{"compound": "Ac6La2Tl6Cu3Sb12Rh9", "space_group": "I4/mmm, tetragonal", "method": "ML-r2SCAN", "resistivity times mean free path [×10⁻¹⁶ Ω m²]": 31.8}
{"compound": "InNi2Ga8", "space_group": "C2/m, monoclinic", "method": "ML-r2SCAN", "resistivity times mean free path [×10⁻¹⁶ Ω m²]": 15.2}
{"compound": "Sr2MgAl", "space_group": "P4/mmm, tetragonal", "method": "ML-r2SCAN", "resistivity times mean free path [×10⁻¹⁶ Ω m²]": 18.1}
{"compound": "AlRh4Zn2Ga", "space_group": "P4/mmm, tetragonal", "method": "ML-r2SCAN", "resistivity times mean free path [×10⁻¹⁶ Ω m²]": 11.8}
{"compound": "Y6PdAg5", "space_group": "Cmmm, orthorhombic", "method": "ML-r2SCAN", "resistivity times mean free path [×10⁻¹⁶ Ω m²]": 14.3}
{"compound": "Sr4Ca2Zn15CdGa4", "space_group": "Cmc21", "method": "ML-r2SCAN+rVV10", "resistivity times mean free path [×10⁻¹⁶ Ω m²]": 21.6}
{"compound": "ZrAl2Sn", "space_group": "P4/mmm, tetragonal", "method": "ML-r2SCAN", "resistivity times mean free path [×10⁻¹⁶ Ω m²]": 11.0}
{"compound": "Ca24Al3Zn7Pd3", "space_group": "P-62m, hexagonal", "method": "ML-r2SCAN", "resistivity times mean free path [×10⁻¹⁶ Ω m²]": 35.4}
{"compound": "La5Tl3Cl", "space_group": "P4bm, tetragonal", "method": "ML-r2SCAN", "resistivity times mean free path [×10⁻¹⁶ Ω m²]": 53.8}
{"compound": "Ba2Sr2La7", "space_group": "C2/m", "method": "ML-r2SCAN", "resistivity times mean free path [×10⁻¹⁶ Ω m²]": 40.0}
{"compound": "W6MnZn5", "space_group": "Pmn21, orthorhombic", "method": "ML-r2SCAN", "resistivity times mean free path [×10⁻¹⁶ Ω m²]": 26.2}
{"compound": "NbCuOsAl", "space_group": "F-43m", "method": "ML-r2SCAN", "resistivity times mean free path [×10⁻¹⁶ Ω m²]": 12.1}
{"compound": "Ca2Ga9Ni17Ge12", "space_group": "P2/m", "method": "ML-r2SCAN", "resistivity times mean free path [×10⁻¹⁶ Ω m²]": 19.8}
{"compound": "La4S3", "space_group": "P21/c, monoclinic", "method": "ML-r2SCAN", "resistivity times mean free path [×10⁻¹⁶ Ω m²]": 34.2}
{"compound": "Hf2Zn2C", "space_group": "R-3m, rhombohedral", "method": "ML-r2SCAN", "resistivity times mean free path [×10⁻¹⁶ Ω m²]": 21.5}
{"compound": "RhMg14Zn", "space_group": "Amm2, orthorhombic", "method": "ML-r2SCAN", "resistivity times mean free path [×10⁻¹⁶ Ω m²]": 15.8}
{"compound": "CoIrAl2", "space_group": "P4/mmm", "method": "ML-r2SCAN", "resistivity times mean free path [×10⁻¹⁶ Ω m²]": 19.4}
{"compound": "CrNi12Zn3", "space_group": "P4/mmm, tetragonal", "method": "ML-r2SCAN", "resistivity times mean free path [×10⁻¹⁶ Ω m²]": 13.4}
{"compound": "ErAl2Si", "space_group": "Pnma, orthorhombic", "method": "ML-r2SCAN", "resistivity times mean free path [×10⁻¹⁶ Ω m²]": 22.4}
{"compound": "Ti4Sn2Pd14Au7", "space_group": "C2/m, monoclinic", "method": "ML-r2SCAN", "resistivity times mean free path [×10⁻¹⁶ Ω m²]": 24.3}
{"compound": "Si2Ni5P", "space_group": "Pbam, orthorhombic", "method": "ML-r2SCAN", "resistivity times mean free path [×10⁻¹⁶ Ω m²]": 15.6}
{"compound": "La11Mg4Zn2Ga3Co7", "space_group": "P42/mnm, tetragonal", "method": "ML-r2SCAN", "resistivity times mean free path [×10⁻¹⁶ Ω m²]": 44.1}
{"compound": "Sr2InPRh6", "space_group": "Pm-3m, cubic", "method": "ML-r2SCAN", "resistivity times mean free path [×10⁻¹⁶ Ω m²]": 15.7}
{"compound": "Y2Si6Sb", "space_group": "Fm-3m, cubic", "method": "ML-r2SCAN", "resistivity times mean free path [×10⁻¹⁶ Ω m²]": 16.3}